{"compound": "amorphous Y59Si26Al15 oxide", "method": "ML-r²SCAN", "remark": "a learned potential made the glass", "estimated electronic band gap taking tail states into account [eV]": 4.44}
{"compound": "amorphous Ge17Se41Te42", "method": "ML-HSE06", "remark": "a learned potential made the glass", "estimated electronic band gap ignoring tail states [eV]": 1.66}